Surrogate-model predictions

Crystal, Symmetry, Case, Method, Remark, Result
monoclinic HfO2, -, single W atom replacing Hf next to one Cu atom in place of a host Hf atom, ML-predicted HSE06, shallow levels aren't counted, energy of the -3/-4 transition below the conduction band bottom 0.16 eV
α-Al2O3, -, Se_O-F_i pair, ML-HSE06, shallow levels aren't counted, depth of the +2/+1 level below the CBM 6.89 eV
diamond (C), -, single Cl interstitial next to Na at an interstitial site, ML-HSE06, shallow levels aren't counted, ε(+1/0) measured down from the conduction band edge 2.05 eV
wurtzite GaN, P63mc, nearest-neighbor pair of Sn on the Ga site and Li in place of one Ga atom, estimated HSE06, shallow levels aren't counted, 0/-1 level below the conduction band minimum 2.41 eV
zinc-blende GaAs, -, one Lu atom in place of a host Ga atom adjacent to As at a site normally held by Ga, estimated HSE06, shallow levels aren't counted, CBM-referenced depth of ε(+2/+1) 0.88 eV
zinc-blende SiGe, -, "vacant Si site and Mn on the Ge sublattice side by side, an ordered alloy", surrogate HSE06, shallow levels aren't counted, distance of the 0/-1 level below the conduction band 0.77 eV
diamond cubic Si, Fd-3m, "interstitial Co next to interstitial vanadium (V, which isn't a vacancy)", ML-predicted DFT-HSE06, shallow levels aren't counted, (2+/+) CTL below the CBM 0.69 eV
β-Si3N4, -, nearest-neighbour configuration of the Li_Si substitutional defect and a single Si vacancy, surrogate HSE06, shallow levels aren't counted, -4/-5 transition level relative to the CBM (downward) 2.38 eV